Estimates, from a fitted model

For each compound: ML-estimated highest phonon frequency [meV]; ML-estimated bulk modulus [GPa]
GeSn2N4 = 103, 190
SrGeN2 = 102, 120
Al5Zn3HSe3O17 = 165, 69
Na2NiC2 = 216, 42
As2Pd3Se8 = 38.5, 20
KSm(MoO4)2 = 114, 61
SrIn4Cd2S9 = 41.6, 64
Ba0.61Cd0.39MnO3 (P63/mmc) = 85.0, 120
CsMgI4Cl = 36.1, 9
GeC = 95.7, 200
Li0.8Na0.2 (Im-3m, #229) = 38.3, 11
CdTe2Cl = 26.3, 27
Cs4CdBr6 = 18.9, 12
Zn2Zr0.45Ti2.55O8 = 95.3, 170
NaCuN2 = 173, 38
KSrBi5O9 = 80.5, 38
LiMoO3 = 96.2, 120
CeFe2Sb2 = 29.8, 71
BaTi(GeO3)3 = 117, 100
CuFeCl4NF6 = 137, 14
Fe2.64Ti0.36O4 = 85.8, 180
V0.54Ti0.46C0.95 = 88.9, 260
Bi0.7Dy0.3VO4 = 113, 90
PAu = 53.2, 62